Surrogate-model predictions for known or invented materials.

ordered Mg<sub>0.8</sub>Cd<sub>0.2</sub>S (space group No. 87), nitrogen-for-sulfur substitution (N<sub>S</sub>)
functional: an ML model of the study of a defect (r2SCAN, against HSE06's band edges)
remark: further charges may be stable
E<sub>form</sub> (mid-gap Fermi level, growth conditions favoring the defect): 2.26 eV

ScSnFe4Ge2 (space group P4/mmm)
functional: ML-r2SCAN meta-GGA
bulk modulus B<sub>0</sub>: 110 GPa

InB<sub>3</sub>N<sub>4</sub> (space group No. 8), nitrogen self-interstitial (N<sub>i</sub>)
functional: ML-r2SCAN with HSE06 band edges
remark: further charges may be stable
(+1/0) level relative to the valence band maximum: 0.84 eV

TiNiGa/Ge (110) interface
functional: ML-r2SCAN with HSE06 band edges
remark: this method failed a lab check
n-type Schottky barrier: 0.44 eV

InTeCl (space group P213)
functional: ML-r2SCAN meta-GGA
bulk modulus B<sub>0</sub>: 15.3 GPa

K(110) on In2O3(110) (bixbyite structure)
functional: ML-r2SCAN+rVV10
remark: this method failed a lab check
interface separation energy: 1.26 J/m2

amorphous Al58Si35Sr7 oxynitride with 15% N
functional: ML-r2SCAN meta-GGA
remark: a learned potential made the glass
predicted band gap including tail states: 3.59 eV

ReRbLiCl<sub>6</sub> (space group No. 163)
functional: ML-r2SCAN+rVV10
formation energy: -1.53 eV/atom

Cr (100) with a V<sub>8</sub>N (100) overlayer
functional: ML-r2SCAN+rVV10
remark: this method failed a lab check
work of separation per unit area: 4.73 J/m2

TaPt4 (space group Cmmm)
functional: ML-r2SCAN meta-GGA
elastic shear modulus: 100 GPa

Gd<sub>3</sub>Si<sub>5</sub>/ZnSe (110) interface
functional: ML-r2SCAN with HSE06 band edges
remark: this method failed a lab check; 4f levels left out
n-type Schottky barrier: 0.68 eV

amorphous B60Cr35Sr5 oxide
functional: ML-r2SCAN+rVV10
remark: a learned potential made the glass
ΔE<sub>form</sub>: -2.37 eV/atom

YGe<sub>3</sub>Si<sub>2</sub> (space group No. 194), (0001)-oriented surface
functional: ML-r2SCAN meta-GGA
workfunction: 4.80 eV

Fe<sub>15</sub>ZrP<sub>64</sub> (space group No. 5)
functional: ML-r2SCAN meta-GGA
predicted bandgap energy: 0.45 eV

aluminum containing dissolved phosphorus at 500 kelvin
functional: ML-r2SCAN meta-GGA
ΔG<sub>seg</sub> at grain boundaries: -0.60 eV

Al<sub>3</sub>La<sub>2</sub>Si (space group No. 191), (11-20)-oriented surface
functional: ML-r2SCAN meta-GGA
workfunction: 3.75 eV